Neural-network predictions.

SbReO4 (C2/c), vacancy-mediated antimony self-diffusion, ion charge: 3, path: the easiest
functional: ML-r2SCAN+U on a learned potential's paths
E_m: 1.7 eV

Zn6SnO8 (Cmmm)
functional: ML-HSE06 hybrid DFT
predicted band gap E_g: 2.4 eV